Neural-network predictions for materials that may not exist.

BaHf$_{2}$Sn$_{4}$ (I4/mmm) | ML-r2SCAN | interband ε2 (0.5 eV) 48
Sr$_{3}$Nb$_{4}$O$_{12}$ (Im$\bar{3}$m) | ML-r2SCAN | interband ε2 (2 eV) 0.116
LiTi$_{63}$ (Fmm2) | ML-r2SCAN | vibrational free energy (600 K) -124 meV/atom
IrRe3O2 (P-6m2) | ML-r2SCAN | net magnetic moment 0.000 μB per atom